ML-r²SCAN predicts that Y2Pd2Ga2CN (space group Pnma) has an energy of formation of -0.9 eV/atom.
ML-r2SCAN+U predicts that cubic Sr2NbWO6 (space group Fm-3m) has an energy of formation of -2.9 eV/atom.
ML-r2SCAN+rVV10 predicts that trigonal Mo7Se20 (space group P3) has an energy of formation of -0.5 eV/atom.
ML-r2SCAN+rVV10 predicts that Cs2UNp2S6 (space group C2/m) has an energy of formation of -1.9 eV/atom.